Machine-learning estimates, not calculations

Crystal  Case  Method  Remark  Result
monoclinic HfO2  first-neighbour pair formed by F occupying one O site and the B_Hf substitutional defect  ML-predicted HSE06  -  binding energy in the neutral charge state 5.4 eV
4H-SiC  Be on C's site next to Sc on Si's site  ML-predicted HSE06  shallow levels aren't counted  distance of the -2/-3 level below the conduction band 0.24 eV